Learned estimates of DFT results for materials that may not exist (not calculations).

Q: What does ML-r2SCAN, quasi-harmonic to first order give for rhombohedral CaInGaO4 in R3m?
A: The mean linear thermal expansion coefficient at room temperature from r2SCAN is 6.0 ppm/°C.

Q: What does ML-DFT-PBEsol give for tetragonal Ti2In4Cu9Pt9 in P-42m?
A: The electron-phonon resistivity at 300 K is 18.0 uOhm cm.

Task: estimate the ML-DFT (r2SCAN) result for the (100) face of tetragonal LaAgMg2F8 in I4/mmm.
Answer: specific surface energy 0.53 J m-2

Q: What does ML-DFT (r2SCAN) give for tetragonal Ce4Nb3S3N6 in P-4m2?
A: The shear modulus is 72 GPa.

Q: What does ML-r2SCAN+rVV10 give for InP (111)B with a CaSO4 (100) overlayer (remark: this method failed a lab check)?
A: The work of separation is 0.43 J m-2.

Task: estimate the ML-DFT (r2SCAN) result for cubic La2Pt2O7 in Fd-3m.
Answer: ε_inf 6.96

Task: estimate the ML-r2SCAN with HSE06 band edges result for Mg3La on Si(111), with segregated As (remark: this method failed a lab check).
Answer: Ec − EF at the interface 0.33 eV

Q: What does ML-DFT (r2SCAN) give for the (110) face of tetragonal SrZnO2 in I-42d?
A: The ionization energy is 4.19 eV.

Q: What does ML-r2SCAN+rVV10 give for amorphous B0.47Te0.23Zr0.22Si0.08O1.765 (remark: a learned potential made the glass)?
A: The modulus of elasticity in tension is 55 GPa.

Task: estimate the ML-DFT (r2SCAN) result for Ni2BiS in P-6m2.
Answer: E_f -0.20 eV per atom

Task: estimate the ML-DFT (r2SCAN) result for amorphous Co77B18Mo5 (remark: a learned potential made the glass).
Answer: mass density (ρ) 8.57 g/cm3

Q: What does ML-r2SCAN+rVV10 with HSE06 band edges give for NaRhO2 (10-14) covered by Zn2V2O7 (110)?
A: The valence-band edge of Zn2V2O7 above that of NaRhO2 is -2.00 eV.

Q: What does ML-r2SCAN+rVV10 give for monolayer Bi2Se3 on Cu(100)?
A: The unrelaxed separation energy per unit area is 1.52 J m-2.

Q: What does ML-DFT (r2SCAN) give for a dilute Sr dopant in alpha-W?
A: The ΔH_sol (elemental solute reference) is 6.27 eV.

Q: What does ML-DFT (r2SCAN) give for the Pt3Te4/4H-SiC (000-1) interface?
A: The γ_int is 0.72 J m-2.

Task: estimate the ML-HSE06 + spin-orbit coupling result for an In0.1875Al0.8125As0.5P0.5/Ga0.5Al0.5As heterostructure (substrate: GaSb(001)) (remark: this method failed a lab check).
Answer: valence-band edge of In0.1875Al0.8125As0.5P0.5 above that of Al0.5Ga0.5As -0.31 eV

Task: estimate the ML-r2SCAN+rVV10 with HSE06 band edges result for CuAlS2 (101) covered by cubic ZnS (100).
Answer: valence-band edge of ZnS above that of CuAlS2 -0.59 eV

Task: estimate the ML-HSE06 + spin-orbit coupling result for a Ge/Ge0.03125Si0.96875 heterostructure (substrate: GaAs(001)) (remark: this method failed a lab check).
Answer: valence-band edge of Ge above that of Si0.96875Ge0.03125 0.59 eV

Task: estimate the ML-r2SCAN+U result for trigonal ScFeSbO6 in P-3 (remark: without LO-TO splitting).
Answer: maximum zone-center phonon frequency (no LO-TO splitting) 712 cm-1

Q: What does ML-r2SCAN with HSE06 band edges give for Na vacancy in Na3NbS4 in P-43m (in the growth that favours it most) (remark: further charges may be stable)?
A: The defect formation energy E^f for a mid-gap Fermi level is 0.68 eV.

Task: estimate the ML-r2SCAN+rVV10 with HSE06 band edges result for the Ir (111)–BaF2 (110) (fluorite type) interface.
Answer: Ec − EF at the interface 4.55 eV

Q: What does ML-r2SCAN+rVV10 give for amorphous Ge14Sb43Se43 (remark: a learned potential made the glass)?
A: The modulus of elasticity in tension is 24.4 GPa.

Q: What does ML-r2SCAN+rVV10 give for LaYO3 (100) with an In (101) overlayer (remark: this method failed a lab check)?
A: The work of separation is 0.82 J m-2.

Task: estimate the ML-hybrid DFT (HSE06) result for the (010) face of orthorhombic SrLi2TiSe4 in I222 (from the bulk band edges).
Answer: ionization energy 6.26 eV